Estimated by a model fitted to DFT

- monoclinic HfO2, first-neighbour pair formed by the Se_O substitutional defect and a vacant O site: ML-estimated HSE06 (remark: shallow levels aren't counted) transition level below conduction band (+6/+4) 5.2 eV
- 4H-SiC in P63mc, Li occupying one C site and the C_Si substitutional defect on neighbouring sites: ML-HSE06 (remark: shallow levels aren't counted) transition level above valence band (+2/+1) 0.52 eV